Crystal; Symmetry; Theory; Estimated energy gap including spin-orbit interaction [eV]
As2Bi2InPt7; I4/mmm; ML-r²SCAN; 0.0